# A fitted model's guesses for materials that may not exist (not simulated directly)

[ML-r2SCAN] glassy MgO–Al₂O₃ (79.5 mol% MgO, 20.5 mol% Al₂O₃) (remark: a learned potential made the glass): predicted gap with tail states = 3.51 eV
[ML-r2SCAN with hybrid band edges] Ba₀.₇Sm₀.₃O₁.₁₅/GaN (remark: a learned potential made the glass; this method failed a lab check; 4f levels left out): electron barrier = 0.96 eV